Output of a DFT surrogate for real and hypothetical materials:

[ML-r²SCAN] BaSnI4 [No. 4], (001) surface plane: ionization potential = 6.24 eV